A fitted model's guesses for real and hypothetical materials.

cubic iridium triphosphide in Im-3, N dopant on a P site, optimal growth conditions for forming the defect | ML-r²SCAN with HSE06 band edges (remark: further charges may be stable) | E$_{f}$(q = -1, E$_{F}$ = E$_{VBM}$): 3.27 eV